Estimates for ideal, clean interfaces

Au(001) on ZrO2(101) (tetragonal zirconia structure) | ML-predicted r2SCAN+rVV10 (remark: this method failed a lab check: a work of adhesion's change between two substrates) | interface separation energy: 0.73 J/m^2
Bi(01-12) (R-3m) deposited on CdSe(110) (F-43m) | ML-predicted r2SCAN+rVV10 (remark: this method failed a lab check: work of separation) | work of separation per unit area: 0.32 J/m^2
Ta3S2(010) (Aem2) deposited on YAg(100) (Pm-3m) | ML-predicted r2SCAN+rVV10 | work of separation per unit area: 2.36 J/m^2
Mo2B(211) (I4/mcm) deposited on HfS2(0001) (P-3m1) | ML-predicted r2SCAN+rVV10 (remark: this method failed a lab check: work of separation) | work of separation per unit area: 1.23 J/m^2
ScAl3(100) (Pm-3m) deposited on CdS(100) (F-43m) | ML-predicted r2SCAN+rVV10 (remark: this method failed a lab check: work of separation) | work of separation per unit area: 1.81 J/m^2
CuPd(110)/fluorite-structured CdF2(110) stack | ML-predicted r2SCAN+rVV10 (remark: this method failed a lab check: a work of adhesion's change between two substrates) | interface separation energy: 1.2 J/m^2
ScAl3(111) (Pm-3m) deposited on Ti3O(0001) (P-31c) | ML-predicted r2SCAN+rVV10 | work of separation per unit area: 3.83 J/m^2
P63/mmc Co(10-10) on I4/mcm Co2B(101) | ML-predicted r2SCAN+rVV10 | work of separation per unit area: 4.17 J/m^2